Estimated by a model fitted to DFT

{"compound": "SrHg(111) on a platinum manganese (101) substrate", "method": "ML-r²SCAN+rVV10", "interface separation energy [J/m2]": 2.13}
{"compound": "Mn2Au(001) on a scandium monosilicide (111) substrate", "method": "ML-r²SCAN+rVV10", "interface separation energy [J/m2]": 2.61}